To the reader: each result here is what a machine-learned model estimates the named functional would give, not a calculation or measurement. Some random noise has been added.

If you need the work of separation (relaxed, with the impurity staying on whichever surface gives the lower energy) for the interface between Sn(100) and FeSi-type CoSi(110) containing 6.2e14 B atoms per square centimetre (remark: not checked against measurements), ML-r2SCAN gives 0.75 J/m2.
If ML-r2SCAN+rVV10 is used for the Cd(0001)/SiC(110) (zinc blende structure) interface after the addition of S at a dose of 1.3e15 cm^-2 (remark: this method failed its lab check), the resulting work of separation (relaxed separated slabs minus the joined interface, per unit area, with the impurity on its preferred side) is 1.39 J/m².
We report the ML-r2SCAN+rVV10 relaxed separation work (lower of the values for leaving the impurity on the film or on the substrate) for Cu(001) on Al-ended V2AlC(0001) (211 MAX structure) with 12.9 O atoms per square nanometre between them (remark: this method has passed no lab check, and failed one on pairs that react) as 1.0 J/m2.
For the impurity-modified work of separation of Mo(110) on La2O3(0001) (A-type sesquioxide structure) with an amount of H equivalent to 0.20 ML trapped beneath the film (remark: this method failed a lab check: a work of adhesion's change between two substrates), ML-r2SCAN+rVV10 yields 1.35 J/m².
For reference, the ML-r2SCAN+rVV10 work of separation (relaxed separated slabs minus the joined interface, per unit area, with the impurity on its preferred side) for Ir(111) in contact with YF3(111) (β-YF3 structure) across an interface containing 6.7 N atoms per square nanometre (remark: this method failed a lab check: a work of adhesion's change between two substrates) is 0.46 J/m².
[ML-r2SCAN+rVV10] The relaxed film-substrate work of separation for La(111) bonded to B-ended ZrB2(0001) (aluminium diboride structure) with 1.14 ML of Zr in between (remark: this method has passed no lab check, and failed one on pairs that react) is 3.3 J/m².
For a film of In(101) on BaWO4(001) (scheelite structure) with Si at 1/3 monolayer coverage at the interface (remark: this method failed a lab check: a work of adhesion's change between two substrates), we find the ML-r2SCAN+rVV10 interfacial work of separation to be 0.6 J/m².
The ML-r2SCAN number for the relaxed separation work (lower of the values for leaving the impurity on the film or on the substrate) of lithium niobate-type LiNbO3(11-20) covered first with 6.1e14 atoms/cm² of Zr and then with Pt(001) (remark: not checked against measurements) is 1.5 J/m².
If you need the work of separation for the Au(111)/O-ended delafossite-type PtCoO2(0001) interface with 12.5 atoms of Zr per square nanometre (remark: this method has passed no lab check, and failed one on pairs that react), ML-r2SCAN+rVV10 gives 5.35 J/m2.
The ML-r2SCAN+rVV10 relaxed separation energy per unit area for Ag(111) deposited over S at 0.56 monolayer coverage on Zr-ended aluminium diboride-type ZrB2(0001) (remark: this method has passed no lab check, and failed one on pairs that react) is 0.77 J/m².
The ML-r2SCAN interfacial work of separation (both surfaces relaxed, impurity retained by the one that binds it more strongly) for Ta(110) on rock salt-type MgO(110) with 12.6 atoms/nm² of Al where the two meet (remark: not checked against measurements) is 1.8 J/m².
